These calculated values have been blurred a little, so none is exact.

With exchange and correlation described by approximate HSE06, the migration barrier (in all three dimensions) for P migration by the vacancy mechanism in ZnTe (F-43m, zinc-blende, on Te's site, paired with a vacancy of Te, charge +1) is about 2.30 eV.
The approximate HSE06 data give the transition level above valence band (+1/0) for the vacancy-Li pair (V_Mg–Li_Mg) in rock salt magnesia (remark: the host may rearrange around Li_Mg–v_Mg(+1)) as 0.10 eV.
For a system consisting of the O-Hf pair (O_i–Hf_In) in indium gallium zinc oxide (P2/m, long-range-ordered alloy), the approximate HSE06 binding energy (positive if they attract) (between neutral defects) is 0.59 eV.
Here the segregation energy (from the interior of GaAs) for B replacing Al or Ga at the interface of Al0.5Ga0.5As grown on GaAs(001) (2D concentration of 0.78×10¹⁴ atoms per cm²) is given by approximate r2SCAN as 0.02 eV.
The transition level above valence band (0/-1) that approximate HSE06 assigns to Al on Si's site next to Ge on Si's site in 4H-SiC (P63mc) is about 0.03 eV.
Within the approximate r2SCAN approximation, the segregation energy per defect for the Ir Σ11(113) GB with N segregated to interstitial site 1 in a 2× supercell takes the value about 0.11 eV.
In approximate HSE06, the metastable transition level below conduction band (+1/0) associated with C on O's site next to Ta on Zr's site in monoclinic ZrO2 (P21/c) is about 2.62 eV.
The approximate r2SCAN result for the lowest energy found relative to the nearest pair (charge +3, 4.03 Å apart) of Zr on In's site next to a vacancy of O in bixbyite In2O3 (Ia-3) is -0.37 eV.
The solute-vacancy binding energy (positive if they attract) for diffusion of the Ni_Ti-V_Ti complex in titanium (P63/mmc, hcp), according to approximate r2SCAN, is about 0.13 eV.
At the approximate r2SCAN+rVV10 with HSE06 band edges level, the valence offset (film less substrate) for Sm2O2Te (101)/TiO2 (110) [P42/mnm] (remark: 4f levels left out) is about 2.60 eV.
At the approximate HSE06 level, the binding energy (positive if they attract) (Fermi level at the valence band's top) for the Te-Te pair (Te_Si–Te_Si) in diamond cubic elemental silicon is -0.54 eV.
With exchange and correlation described by approximate HSE06, the migration barrier (within the (0 0 1) plane) for interstitial Ga (Ga_i) diffusion in tungsten disulphide (P63/mmc, bulk 2H, singly positive) (remark: r2SCAN's barrier changed by -0.15 eV from the smaller supercell to the larger, so it may not be converged in the cell's size) is 1.58 eV.
For diffusion of the La_Al-V_Al complex in aluminium oxide (R-3c, corundum, triply negative) (remark: The lowest form has the vacancy as far from the guest as the definition allows, so they may repel, and be kept together only by the definition), approximate r2SCAN gives the top of the highest hop in which the guest moves as about 2.4 eV.
The table lists the approximate r2SCAN with HSE06 band edges hole barrier for a Zr3Ni/ZrO2 gate stack (remark: a learned potential made the glass; doubtful) as about 3.75 eV.
The approximate r2SCAN (Ansatz, relaxing) result for the segregation energy per defect of a Σ3(111) grain boundary in Cu with C in hole 2 and C in hole 3 and its roomy atom taken out and its tight atom taken out, in a 3-fold cell is about -0.6 eV.
Modelling Be on Ga's site next to Be on Ga's site in β-Ga2O3 (C2/m) (remark: the host may rearrange around Be_Ga–Be_Ga(+2); the host may rearrange around Be_Ga–Be_Ga(+1)) with approximate HSE06, one finds that the transition level above valence band (+2/+1) is about 0.16 eV.
